# Values estimated by a neural network

ML-r2SCAN+rVV10 predicts that melt-quenched amorphous B₀.₄₂Ga₀.₃₃Mg₀.₁₃Ge₀.₁₂O₁.₄₉₅ (remark: a learned potential made the glass) has a mass per unit volume of 3.55 g/cc.